Predictions of a model fitted to DFT for materials that may not exist (not calculations).

[ML-DFT-r2SCAN] CaB2O4 in Pna21: E_f = -2.92 eV atom⁻¹
[ML-r2SCAN with HSE06 band edges] Au3KGeS4 in Pbca, S_Au, at the chemical potential limit most favorable to the defect (remark: further charges may be stable): defect formation energy with E_F halfway between the VBM and CBM = 1.21 eV
[ML-r2SCAN+rVV10] film of Au(111) on LaInO3(010) (orthorhombic perovskite type) (remark: this method failed a lab check): ideal work of separation (W_sep) = 1.47 J m-2
[ML-DFT-r2SCAN] Mg3B3SbPt14Pb3 in I4mm: room-temperature resistivity = 26.2 μΩ cm